Neural-network predictions for possibly hypothetical materials (not first-principles results)

According to an ML model of a dielectric-dependent hybrid+SOC, the β-(InxGa1−x)2O3 (x = 0.125)–β-(AlxGa1−x)2O3 (x = 0.375) heterointerface grown on β-Al0.5Ga1.5O3(001) (remark: this method failed a lab check) has an electron barrier from the first layer into the second of 0.86 eV.

According to an ML model of a dielectric-dependent hybrid+SOC, the YGaO3–KTaxSb1−xO3 (x = 0.5) heterointerface grown on Sr0.5Pb0.5TiO3(001) (remark: this method failed a lab check) has an electron barrier from the first layer into the second of -0.82 eV.

At the ML model of a dielectric-dependent hybrid+SOC level, PbHfO3/PbZrO3 on SrZr0.75Ti0.25O3(001) (remark: this method failed a lab check) shows an electron barrier from the first layer into the second of 0.17 eV.

According to an ML model of a dielectric-dependent hybrid+SOC, Sr0.5Pb0.5SnO3/CaZrO3 on BaSn0.75Ge0.25O3(001) (remark: this method failed a lab check) has an electron barrier from the first layer into the second of 2.00 eV.

At the ML model of a dielectric-dependent hybrid+SOC level, the SrxPb1−xHfO3 (x = 0.5)–LaAlxY1−xO3 (x = 0.5) heterointerface grown on SrTiO3(001) (remark: this method failed a lab check) shows an electron barrier from the first layer into the second of 2.06 eV.

According to an ML model of a dielectric-dependent hybrid+SOC, the PbTiO3–KxAg1−xTaO3 (x = 0.5) heterointerface grown on KTaO3(001) (remark: this method failed a lab check) has an electron barrier from the first layer into the second of 0.28 eV.

At the ML model of a dielectric-dependent hybrid+SOC level, β-Al0.75Ga1.25O3/β-Al0.5In0.25Ga1.25O3 on β-Sc2Te3(001) (remark: this method failed a lab check) shows an electron barrier from the first layer into the second of -0.32 eV.

According to an ML model of a dielectric-dependent hybrid+SOC, the PbZrxTi1−xO3 (x = 0.25)–LaScO3 heterointerface grown on Ba0.5Ca0.5HfO3(001) (remark: this method failed a lab check) has an electron barrier from the first layer into the second of 2.76 eV.

At the ML model of a dielectric-dependent hybrid+SOC level, the KTaxSb1−xO3 (x = 0.5)–SrHfxSn1−xO3 (x = 0.25) heterointerface grown on Ba0.5Ca0.5TiO3(001) (remark: this method failed a lab check) shows an electron barrier from the first layer into the second of 0.36 eV.

According to an ML model of a dielectric-dependent hybrid+SOC, the β-Al0.25In0.25Ga1.5O3–β-(AlxIn1−x)2O3 (x = 0.75) heterointerface grown on β-Ga2O3(001) (remark: this method failed a lab check) has an electron barrier from the first layer into the second of 0.78 eV.

At the ML model of a dielectric-dependent hybrid+SOC level, the SrZrO3–PbZrxTi1−xO3 (x = 0.25) heterointerface grown on BaHf0.5Sn0.5O3(001) (remark: this method failed a lab check) shows an electron barrier from the first layer into the second of -2.04 eV.

At the ML model of a dielectric-dependent hybrid+SOC level, SrHf0.25Sn0.75O3/AgNbO3 on SrTiO3(001) (remark: this method failed a lab check) shows an electron barrier from the first layer into the second of -2.05 eV.

At the ML model of a dielectric-dependent hybrid+SOC level, PbHfO3/PbZr0.75Hf0.25O3 on PbZr0.75Sn0.25O3(001) (remark: this method failed a lab check) shows an electron barrier from the first layer into the second of 0.04 eV.

According to an ML model of a dielectric-dependent hybrid+SOC, the SrTiO3–La0.5Bi0.5Al0.25Sc0.75O3 heterointerface grown on BiAl0.25Sc0.75O3(001) (remark: this method failed a lab check) has an electron barrier from the first layer into the second of 0.84 eV.

At the ML model of a dielectric-dependent hybrid+SOC level, the KxAg1−xNbO3 (x = 0.5)–KTaxNb1−xO3 (x = 0.75) heterointerface grown on BiInO3(001) (remark: this method failed a lab check) shows an electron barrier from the first layer into the second of 0.29 eV.

At the ML model of a dielectric-dependent hybrid+SOC level, the LaAlO3–KTaO3 heterointerface grown on BaTiO3(001) (remark: this method failed a lab check) shows an electron barrier from the first layer into the second of -1.61 eV.

At the ML model of a dielectric-dependent hybrid+SOC level, β-Al0.5In0.25Ga1.25O3/β-Al0.5Ga1.5O3 on β-Al1.5In0.5O3(−201) (remark: this method failed a lab check) shows an electron barrier from the first layer into the second of 0.04 eV.

At the ML model of a dielectric-dependent hybrid+SOC level, LaGa0.5Sc0.5O3/LaSc0.75In0.25O3 on AgNbO3(001) (remark: this method failed a lab check) shows an electron barrier from the first layer into the second of -0.06 eV.

According to an ML model of a dielectric-dependent hybrid+SOC, K0.5Ag0.5NbO3/KNbO3 on LaScO3(001) (remark: this method failed a lab check) has an electron barrier from the first layer into the second of -0.05 eV.

According to an ML model of a dielectric-dependent hybrid+SOC, the BaxSr1−xTiO3 (x = 0.5)–LaGaxIn1−xO3 (x = 0.5) heterointerface grown on Ba0.5Ca0.5SnO3(001) (remark: this method failed a lab check) has an electron barrier from the first layer into the second of 1.67 eV.

According to an ML model of a dielectric-dependent hybrid+SOC, the NaNbO3–SrHfxGe1−xO3 (x = 0.25) heterointerface grown on NaTaO3(001) (remark: this method failed a lab check) has an electron barrier from the first layer into the second of 1.37 eV.

According to an ML model of a dielectric-dependent hybrid+SOC, the PbZrxSn1−xO3 (x = 0.25)–BaSnO3 heterointerface grown on BaTiO3(001) (remark: this method failed a lab check) has an electron barrier from the first layer into the second of -1.00 eV.

According to an ML model of a dielectric-dependent hybrid+SOC, KTaO3/K0.5Ag0.5Ta0.25Nb0.75O3 on LaAl0.5Sc0.5O3(001) (remark: this method failed a lab check) has an electron barrier from the first layer into the second of -0.52 eV.

According to an ML model of a dielectric-dependent hybrid+SOC, the La0.5Bi0.5Al0.5Sc0.5O3–BiAlxGa1−xO3 (x = 0.5) heterointerface grown on LSAT(001) (remark: this method failed a lab check) has an electron barrier from the first layer into the second of -0.64 eV.

At the ML model of a dielectric-dependent hybrid+SOC level, PbTiO3/LaScO3 on KTaO3(001) (remark: this method failed a lab check) shows an electron barrier from the first layer into the second of 2.81 eV.

At the ML model of a dielectric-dependent hybrid+SOC level, the NaTaxSb1−xO3 (x = 0.5)–SrxPb1−xSnO3 (x = 0.5) heterointerface grown on AgTaO3(001) (remark: this method failed a lab check) shows an electron barrier from the first layer into the second of -0.67 eV.

At the ML model of a dielectric-dependent hybrid+SOC level, the LaxBi1−xInO3 (x = 0.5)–SrZrO3 heterointerface grown on LaScO3(001) (remark: this method failed a lab check) shows an electron barrier from the first layer into the second of 0.77 eV.

At the ML model of a dielectric-dependent hybrid+SOC level, the β-AlInxGa1−xO3 (x = 0.25)–β-Al0.75In0.5Ga0.75O3 heterointerface grown on β-Ga2O3(001) (remark: this method failed a lab check) shows an electron barrier from the first layer into the second of -0.48 eV.

According to an ML model of a dielectric-dependent hybrid+SOC, the Ba0.5Ca0.5Hf0.25Ti0.75O3–SrZrxSn1−xO3 (x = 0.25) heterointerface grown on Ba0.5Pb0.5Zr0.5Sn0.5O3(001) (remark: this method failed a lab check) has an electron barrier from the first layer into the second of 1.00 eV.

According to an ML model of a dielectric-dependent hybrid+SOC, the AgNbO3–SrHfO3 heterointerface grown on NaTa0.5Sb0.5O3(001) (remark: this method failed a lab check) has an electron barrier from the first layer into the second of 2.91 eV.

At the ML model of a dielectric-dependent hybrid+SOC level, the β-AlxIn1−xGaO3 (x = 0.75)–β-(AlxGa1−x)2O3 (x = 0.25) heterointerface grown on β-Al0.25In0.25Ga1.5O3(010) (remark: this method failed a lab check) shows an electron barrier from the first layer into the second of -0.06 eV.

At the ML model of a dielectric-dependent hybrid+SOC level, the SrxCa1−xTiO3 (x = 0.5)–AgNbO3 heterointerface grown on SrTiO3(001) (remark: this method failed a lab check) shows an electron barrier from the first layer into the second of -0.74 eV.